Estimates from a network trained on simulations for known or invented materials.

We ran ML-DFT-r2SCAN on Nb5AlZnMo3 [#156] and found that its Drude plasma energy ħΩ_p is 3.56 eV.
We ran ML-DFT-r2SCAN on Cu13Ir3S6O39 [R3] and found that its Drude plasma energy ħΩ_p is 0.46 eV.
We ran ML-r2SCAN+rVV10 on SrHf4Se8 [R-3m] and found that its Drude plasma energy ħΩ_p is 3.02 eV.
We ran ML-DFT-r2SCAN on LaSc16CoBi2Sb11 [Cm] and found that its Drude plasma energy ħΩ_p is 1.41 eV.
When Tb2Y2TlInN2 [Cm] is calculated with ML-DFT-r2SCAN, the Drude plasma energy ħΩ_p is 3.08 eV.
We ran ML-DFT-r2SCAN on NdScPt [#139] and found that its Drude plasma energy ħΩ_p is 3.19 eV.
We ran ML-DFT-r2SCAN on HoV3Ga2C2 [#156] and found that its r2SCAN plasma frequency is 2.63 eV.
When Ca5CuIn2 [#55] is calculated with ML-DFT-r2SCAN, the Drude plasma energy ħΩ_p is 2.35 eV.
We ran ML-r2SCAN, from the Fermi surface on Sc6Ni16Ge7 [Fm-3m] and found that its direction-averaged plasma frequency is 2.23 eV.
When Hf2Ti4Sn3C3 [#15] is calculated with ML-DFT-r2SCAN, the Drude plasma energy ħΩ_p is 3.88 eV.
When Sc9N4O3 [#139] is calculated with ML-DFT-r2SCAN, the Drude plasma energy ħΩ_p is 3.36 eV.
We ran ML-DFT-r2SCAN on Li2Ru3C [#164] and found that its r2SCAN plasma frequency is 5.80 eV.
When Ba3SrCu4Ge4 [P1] is calculated with ML-DFT-r2SCAN, the Drude plasma energy ħΩ_p is 2.22 eV.
When YZr3Pd4 [#166] is calculated with ML-DFT-r2SCAN, the Drude plasma energy ħΩ_p is 3.70 eV.
We ran ML-r2SCAN+rVV10 on NiPtBi4 [#10] and found that its Drude plasma energy ħΩ_p is 5.17 eV.
When Ba3Ac8InPd9Pt2 [#186] is calculated with ML-DFT-r2SCAN, the Drude plasma energy ħΩ_p is 2.08 eV.
When V3Cr2In3 [#58] is calculated with ML-DFT-r2SCAN, the Drude plasma energy ħΩ_p is 2.00 eV.
When Co21In2P6 [#225] is calculated with ML-DFT-r2SCAN, the Drude plasma energy ħΩ_p is 2.17 eV.
We ran ML-DFT-r2SCAN on Bi2InSe2 [#164] and found that its Drude plasma energy ħΩ_p is 3.11 eV.
We ran ML-DFT-r2SCAN on Ag4CdSe4 [#121] and found that its Drude plasma energy ħΩ_p is 3.00 eV.
We ran ML-DFT-r2SCAN on PdAuGe [#216] and found that its Drude plasma energy ħΩ_p is 7.84 eV.
When Au5In4Ge [P63/mcm] is calculated with ML-DFT-r2SCAN, the Drude plasma energy ħΩ_p is 6.01 eV.
We ran ML-DFT-r2SCAN on FeNi2Ge2 [Cm] and found that its Drude plasma energy ħΩ_p is 3.04 eV.
We ran ML-DFT-r2SCAN on Cu10TcGe6Pd8Ru5 [#71] and found that its Drude plasma energy ħΩ_p is 3.08 eV.